Calculated results with some random noise added

Crystal & Case & Method & Association energy for Al_Hf(-1) + Cu_i(-1) → Al_Hf–Cu_i(-2) [eV] \\
\hline
monoclinic HfO2 & 1NN complex of a single Cu interstitial with a single Al atom replacing Hf & approximate HSE06 & 0.12 \\